Estimates, from a fitted model

# ML-estimated enthalpy of formation from the elements [eV per atom]; ML-estimated modulus of rigidity [GPa]; ML-estimated bulk modulus [GPa]; ML-estimated melting point T_m [kelvin]
Nb₂Si: -0.61 115 193 2700
HoTe₁₃: -0.21 15.5 27.1 800
Sb₄Pb (P6₃/mmc): -0.03 18.6 38.8 670
Mo₂O₃ (dimolybdenum trioxide): -1.90 87 212 1900
DyLu: -0.09 26.2 44.6 1700
CoB₂ (cobalt diboride): -0.19 136 255 1700
CaB₃ (Pm3̄m): -0.42 84 133 2400
Pb₆AgTb₄La₅: -0.72 28.5 56 1700